# ML estimates for known or invented materials

[ML-DFT-r2SCAN] Mn₂In₈Cu₃Se₂S₁₆ (space group P4/mmm): interband ε2 (1 eV) = 2.32
[ML-r2SCAN+rVV10] Th₅PTe₅ (space group C2/m): absorption of a small sphere in water (700 to 1350 nm) = 16.0 μm²/μm³
[ML-HSE06 with spin–orbit coupling] In₀.₃₁₂₅Ga₀.₆₈₇₅As/InAs heterostructure grown on GaSb(001): estimated first layer's gap = 0.229 eV
[ML-DFT-r2SCAN] NdGdMgIr₂ (space group I4̄2m) (remark: 4f moments left out): spin polarisation at Fermi level = 8 %